Surrogate-model predictions for possibly hypothetical materials.

1. monoclinic TbLu₃Br₆ (space group C2/m): ML-hybrid DFT (HSE06) (remark: 4f levels left out) estimated bandgap 1.08 eV
2. orthorhombic MgAl₂GeAs₄ (space group Cmc2₁): ML-GW (G₀W₀@r²SCAN) estimated bandgap 1.65 eV
3. Cs2Cr2USe6 (space group C2/m): ML-hybrid DFT (HSE06) estimated bandgap 1.48 eV
4. cubic K₆BaCl₈ (space group Fm-3m): ML-hybrid DFT (HSE06) estimated bandgap 6.62 eV